Estimates for ideal, clean interfaces

[ML-estimated r²SCAN+rVV10] Ti (0001)/Na2S (111) (remark: this method failed a lab check: work of separation): work of separation = 0.8 J/m²